{"compound": "a-Al0.51Ta0.26Hf0.23O1.875", "method": "ML-r2SCAN+rVV10", "remark": "a learned potential made the glass", "tensile modulus [GPa]": 135}
{"compound": "amorphous Si51Al27N16B6 oxide", "method": "ML-r2SCAN+rVV10", "remark": "a learned potential made the glass", "tensile modulus [GPa]": 74}
{"compound": "amorphous La46H43W11 at 1.803 g/cm³", "method": "ML-r2SCAN+rVV10", "remark": "a learned potential made the glass", "tensile modulus [GPa]": 43}
{"compound": "amorphous Al80C9Ti11 at 2.475 g/cm³", "method": "ML-r2SCAN+rVV10", "remark": "a learned potential made the glass", "tensile modulus [GPa]": 127}
{"compound": "a-Sn0.65In0.16Zr0.12Ga0.07O1.885", "method": "ML-r2SCAN+rVV10", "remark": "a learned potential made the glass", "tensile modulus [GPa]": 127}
{"compound": "amorphous Sb44Ga26Te30", "method": "ML-r2SCAN+rVV10", "remark": "a learned potential made the glass", "tensile modulus [GPa]": 35}
{"compound": "a-Bi0.68Hf0.25Al0.07OxNy (N/(N+O) = 0.16)", "method": "ML-r2SCAN+rVV10", "remark": "a learned potential made the glass", "tensile modulus [GPa]": 66}
{"compound": "a-Al0.95Si0.05O1.525", "method": "ML-r2SCAN+rVV10", "remark": "a learned potential made the glass", "tensile modulus [GPa]": 159}
{"compound": "a-Ge11Sb58Te31", "method": "ML-r2SCAN+rVV10", "remark": "a learned potential made the glass", "tensile modulus [GPa]": 28}
{"compound": "a-W0.63Si0.25Al0.12O2.57", "method": "ML-r2SCAN+rVV10", "remark": "a learned potential made the glass", "tensile modulus [GPa]": 40}
{"compound": "a-Si0.68Ca0.32OxNy (N/(N+O) = 0.5)", "method": "ML-r2SCAN+rVV10", "remark": "a learned potential made the glass", "tensile modulus [GPa]": 120}
{"compound": "amorphous Ba43Te40Si17 oxide", "method": "ML-r2SCAN+rVV10", "remark": "a learned potential made the glass", "tensile modulus [GPa]": 37}